These calculated values have been blurred a little, so none is exact

## bixbyite In2O3, F on O's site next to a vacancy of O
approximate HSE06 results
+3/+2 level, VBM-referenced: 2.59 eV

## monoclinic HfO2, substitutional tungsten on the hafnium sublattice paired with a missing oxygen atom
approximate HSE06 results
-1/-2 charge-state transition energy above the VBM: 5.15 eV

## wurtzite GaN (space group P63mc), complex of a Zn_Ga substitution and a fluorine atom at an interstitial site
approximate HSE06 results
remark: Zn_Ga–F_i can rearrange into a lower defect
ε(-1/-2) − E_V: 1 eV

## w-AlN, one Y atom in place of a host Al atom adjacent to an interstitial N atom
approximate HSE06 results
energy of the +3/+2 transition above the valence band top: -0.13 eV